Machine-learning estimates for known or invented materials

ML-HSE06 predicts that CuBSe2 (Pna21) has an ε_∞ of 7.66. ML-r2SCAN and r2SCAN+rVV10 predicts that CaN2I2 (C2/m) has an ε_∞ of 2.96. ML-HSE06 predicts that PbZnF6 (P-1) has an ε_∞ of 2.48. ML-r²SCAN gives SnTi23Zn12O60 (Cm) an ε_∞ of 5.06. ML-HSE06 predicts that InAgGe2O6 (C2/c) has an ε_∞ of 3.46. ML-r2SCAN and r2SCAN+rVV10 predicts that KTaMoSe4 (Pmm2) has an ε_∞ of 9.7. ML-HSE06 predicts that Ta2NiF12 (P-1) has an ε_∞ of 2.26. ML-r2SCAN and HSE06 gives GdSO3Cl (Pn-3m) an ε_∞ of 2.89. ML-r2SCAN+U and HSE06 predicts that Ni6I5OF5 (P1) has an ε_∞ of 4.17. ML-HSE06, on the structure from r2SCAN gives Ga4Ti5GeO18 (P1) an ε_∞ of 4.60. ML-r²SCAN predicts that GaLuBe2O4 (P-3m1) has an ε_∞ of 4.75. ML-r²SCAN gives Al5AuS8 (F-43m) a clamped-ion permittivity ε_∞ computed with the r2SCAN functional of 6.52. ML-r²SCAN predicts that FrK2F3 (P-3m1) has a clamped-ion permittivity ε_∞ computed with the r2SCAN functional of 2.16. ML-r²SCAN gives RbNbN2 (P-4m2) an ε_∞ of 5.71. ML-r²SCAN predicts that B17H17S2 (P-1) has an ε_∞ of 3.05. ML-r²SCAN predicts that Zr7CeO16 (P1) has a clamped-ion permittivity ε_∞ computed with the r2SCAN functional of 5.27. ML-r²SCAN gives ZnCa3S4 (P-43m) an ε_∞ of 3.83. ML-r²SCAN gives Al3PrO6 (C2/c) an ε_∞ of 3.24. ML-r²SCAN predicts that Bi4In3AsS12 (Pna21) has a clamped-ion permittivity ε_∞ computed with the r2SCAN functional of 9.0. ML-r2SCAN and HSE06 gives Sc3FeAlS7 (P63) an ε_∞ of 6.56. ML-HSE06 gives TiHf3O8 (Pc) an ε_∞ of 4.67. ML-HSE06 predicts that Ca4GdO(BO3)3 (Cm) has an ε_∞ of 2.89. ML-r²SCAN predicts that CuAgBaSe2 (Pnma) has a clamped-ion permittivity ε_∞ computed with the r2SCAN functional of 8.4. ML-HSE06 gives InSnGeBrF8 (P1) an ε_∞ of 2.72. ML-r²SCAN predicts that Ba2AsO4Te (P21/c) has an ε_∞ of 4.05. ML-HSE06 gives ABW-type AlRbSiO4 an ε_∞ of 2.33. ML-r2SCANh gives NdKO2 (R-3m) an ε_∞ of 3.36. ML-r2SCAN+U and HSE06 gives Mo2La5O12 (P1) an ε_∞ of 4.51. ML-HSE06 gives Ca2SrP2 (P-3m1) an ε_∞ of 5.88. ML-HSE06 gives VCoCs2S4 (R3c) an ε_∞ of 4.53. ML-r²SCAN gives Pd3Sn9CuScO26 (Cc) an ε_∞ of 6.43. ML-r²SCAN gives SnLiNaF6 (C2/m) an ε_∞ of 1.94.